Estimates, from a fitted model

For each compound: ML-estimated shear modulus [GPa]; ML-estimated volume per atom [Å³ per atom]
RhBr3 | 13.4 25.5
Ba2Mg2MoC4O15 | 31.0 12.55
La2OF4 | 43.8 15.01
N0.95Mn0.05 | 3.84 17.29
NbZn0.7688C0.1922 [Fm-3m, #225] | 85 15.38
Gd2SiO5 | 58 13.29
Cu2(N3)Cl | 12.5 15.45
YFeSn | 43.7 21.1
Mg5Ge7Al6 | 28.7 19.40
Rb2As8O13 | 14.2 17.23
Ce3B2 | 29.0 21.7
La10Si17 | 43.4 22.2
PrPdIn | 27.4 23.0
PN | 59 13.00
TaGa2 | 75 17.03
Na7Ca2Bi11O22 | 23.9 16.20
Ag2Ga0.09Si0.91Se3 [Imm2, #44] | 12.7 24.2
Co2HgB2F11 | 15.1 13.16
RbHf2Cs4YF16 | 13.7 19.20
Zr0.2Ti2InO0.8 | 62 15.32
Sm2Zr2Te7 | 24.2 30.1
Mg3In2Ti3O12 | 74 11.13
Ti3ZnIr2 | 67 15.25
Cu0.2Ba0.8F2 [Fm-3m] | 25.0 16.93